| Formula | Space group | Case | Method | Remark | Result |
|---|---|---|---|---|---|
| RuSb/Si (111), with Pt segregation | - | - | ML-r2SCAN with HSE06 band edges | this method failed a lab check | n-SBH 0.6 eV |
| NaCaBi2 | P4/mmm, no. 123 | (113) surface plane | ML-DFT-r2SCAN | - | electron work function 3.3 eV |
| Gd5Bi3O12 | Im-3m | (100) surface, from the bulk band edges | ML-DFT-HSE06 | - | VBM depth below vacuum 4.7 eV |
| RaB2O4 | R-3c | - | ML-DFT-r2SCAN | - | static k value 7 |
| PtSn (10-11) (P6_3/mmc) on top of Ta5Si3 (211) (I4/mcm) | - | - | ML-r2SCAN+rVV10 | this method failed a lab check | interfacial work of separation 3.7 J m-2 |
| Ba4PdGa4 | P42/nmc | - | ML-DFT-r2SCAN | - | estimated band gap 0.0 eV |
| RbCdBr3 | Pnma | - | ML-DFT-HSE06 | - | high-frequency dielectric constant 3.4 |
| Ni4(AsO4)3 | Cm, no. 8 | - | ML-r2SCAN+U | - | formation enthalpy -1.3 eV/atom |
| SnBeS2 | Cm, no. 8 | - | ML-DFT-r2SCAN | - | static k value 22 |
| Ag2ZnSiS4 | Pc, no. 7 | - | ML-evGW0 | - | estimated band gap 3.4 eV |
| NaMgP | P4/nmm, no. 129 | at T = 300 K | ML-DFT-r2SCAN | - | isotopically pure lattice thermal conductivity 2.9 W/m·K |
| Nb3Ir/Ge (001) | - | - | ML-r2SCAN with HSE06 band edges | this method failed a lab check | n-SBH 0.5 eV |
| Ba4TiNb4 | I4/mmm, no. 139 | interchange of one Ti atom and one Nb atom, charge: 0 | ML-DFT-r2SCAN | - | total energy change on exchanging the positions of two nearby atoms 0.1 eV |
| SrHf0.5Ge0.5O3/CaZrO3 interface grown on SrSn0.25Ti0.75O3(001) | - | - | an ML model of a dielectric-dependent hybrid + spin-orbit coupling | this method failed a lab check | valence-band offset (first layer minus the second layer) -0.1 eV |
| La2Yb5Mg8In4Ag3 | P4_2/mnm, no. 136 | - | ML-DFT-r2SCAN | - | formation enthalpy -0.4 eV/atom |
| a-Si0.7Al0.3O1.59N0.18 in contact with 1L MoS2 | - | - | ML-r2SCAN with hybrid band edges | a learned potential made the glass; this method failed a lab check | conduction band offset (barrier for electrons) 2.8 eV |